Values estimated by a neural network for possibly hypothetical materials (not first-principles results).

[ML-r2SCAN] amorphous Ca67Y33 (remark: a learned potential made the glass): volumetric mass density = 2.36 g/cm3
[ML-r2SCAN+U+rVV10 and HSE06] NiPdF4 (Pmn21): static εr = 5.18
[ML-HSE06] willemite (zinc silicate), (10-14) face, from the bulk band edges: valence band maximum below the vacuum level = 8.58 eV
[ML-HSE06] rhombohedral gallium fluoride(11-20) surface, from the bulk band edges: valence band maximum below the vacuum level = 12.06 eV
[ML-r2SCAN] interface between AuAl2 and Si(100): interface energy = 1.09 J m⁻²
[ML-HSE06 + spin-orbit coupling] In0.4375Al0.5Ga0.0625As/AlSb heterojunction, coherently strained to (001)-oriented GaAs0.375Sb0.625 (remark: this method failed a lab check): conduction-band offset (AlSb minus In0.4375Al0.5Ga0.0625As) = 0.48 eV
[ML-r2SCAN] cubic YScFe4 (F-43m, No. 216), Y and Fe on each other's sites, charge: 0: formation energy of a close antisite pair = 2.11 eV
[ML-r2SCAN] orthorhombic Ti2NbC3 (Pnma, No. 62), Ti and Nb on each other's sites, charge: 0: formation energy of a close antisite pair = -0.07 eV
[ML-PBEsol] orthorhombic Li2LaO(AsO4) (Pna2_1, No. 33): estimated energy gap = 3.69 eV
[ML-RPBE] monoclinic BaZr7Ag14MoS25(1 1 1) surface (C2/m, No. 12): DFT-RPBE adsorption energy E_ads of H = -0.10 eV
[ML-r2SCAN] Rh in Cu at 900 K: free energy of grain boundary segregation = -0.13 eV
[ML-r2SCAN] amorphous Y0.54Si0.26Al0.2O1.63 (remark: a learned potential made the glass): per-atom formation energy = -3.45 eV per atom
[ML-HSE06] tetragonal Hf4Mn12As9P3SO3 (P-4m2, No. 115): estimated energy gap = 0.00 eV
[ML-r2SCANh] monoclinic Sr2SnGeSe4 (P2/m, No. 10): static εr = 76
[ML-r2SCAN] orthorhombic CeHf2B6 (Immm, No. 71): modulus of rigidity (G) = 207 GPa
[ML-r2SCAN] Ti3CdB4 (R-3m): E_f = -0.85 eV per atom